Properties predicted by machine learning for materials that may not exist (not first-principles results)

With ML-DFT-r2SCAN, we obtain for hexagonal AgCdTe$_3$Y [P6$_3$/m] (remark: without LO-TO splitting) a top optical phonon of 173 cm⁻¹.
With ML-DFT-r2SCAN, we obtain for orthorhombic Ca$_3$Pd [Pnma] (remark: without LO-TO splitting) a top optical phonon of 206 cm⁻¹.
With ML-r2SCAN+U, we obtain for trigonal Ag$_2$MnO$_6$Te [P321] (remark: without LO-TO splitting) a top optical phonon of 680 cm⁻¹.
With ML-DFT-r2SCAN, we obtain for orthorhombic ClMoNdO$_4$ [Pbam] (remark: without LO-TO splitting) a top optical phonon of 992 cm⁻¹.
Calculations on monoclinic GaK$_2$LiP$_2$ [C2/m] with ML-r2SCAN+rVV10 (remark: without LO-TO splitting) yield a top optical phonon of 389 cm⁻¹.
Calculations on triclinic Ge$_2$Ru$_2$SbTe$_3$ [P-1] with ML-r2SCAN+rVV10 (remark: without LO-TO splitting) yield a top optical phonon of 267 cm⁻¹.
Calculations on SrGeSeO6 [C2/c] with ML-DFT-r2SCAN (remark: without LO-TO splitting) yield a top optical phonon of 745 cm⁻¹.
With ML-DFT-r2SCAN, we obtain for Ru5CB2 [I4/mcm] (remark: without LO-TO splitting) a top optical phonon of 687 cm⁻¹.
With ML-DFT-r2SCAN, we obtain for Sm2MgGe2 [P4/mbm] (remark: without LO-TO splitting) a top optical phonon of 252 cm⁻¹.
With ML-DFT-r2SCAN, we obtain for NiRhO2Br [P-1] (remark: without LO-TO splitting) a top optical phonon of 609 cm⁻¹.
Calculations on monoclinic La$_2$MnO$_6$Zr [P2$_1$/c] with ML-r2SCAN+U (remark: without LO-TO splitting) yield a top optical phonon of 652 cm⁻¹.
Calculations on orthorhombic Ca$_2$InO$_6$W [Fmm2] with ML-r2SCAN+U (remark: without LO-TO splitting) yield a top optical phonon of 785 cm⁻¹.